compound	space group	theory	remark	result
orthorhombic ScAlN2 (100) [wurtzite (11-20)]/monoclinic indium tantalate (11-1) junction, fit 3	-	ML-r²SCAN+rVV10	this method failed a lab check	interfacial work of separation 2.43 J/m²
(102) Ge2WO6 surface	P-1, No. 2	ML-r²SCAN+U+rVV10	-	surface formation energy 0.93 J/m²
AgMg (110)/magnesium fluoride (101) interface	-	ML-r²SCAN+rVV10 with HSE06 band edges	-	Schottky barrier Φn 2.31 eV
orthorhombic lead zirconate (100)/cubic aluminum antimonide (110) junction	-	ML-r²SCAN+rVV10	this method failed a lab check	interfacial work of separation 0.74 J/m²